Surrogate-model predictions for possibly hypothetical materials.

the Sr6P2Se3 (10-14) surface in R-3c was studied in ML-r2SCAN, where its ionization energy equals 3.3 eV.